formula	space group	theory	spin polarisation at Fermi level [%]
CuPd5Pt6	Immm	ML-r²SCAN	-21